Formula & Symmetry & Functional & Onset of direct absorption at 1 per μm [eV] \\
\hline
Mo3 O12 Y2 & #70 & ML-r2SCAN shifted to the HSE06 gap & 5.1 \\
As1 Ce1 K2 S4 & #10 & ML-r2SCAN+rVV10 shifted to the HSE06 gap & 2.6 \\
Ba3 Mn2 O12 S1 Si1 Sr3 & #14 & ML-r2SCAN+U shifted to the HSE06 gap & 3.6 \\
Mg1 O4 Rh2 & #227 & ML-r2SCAN shifted to the HSE06 gap & 3.3 \\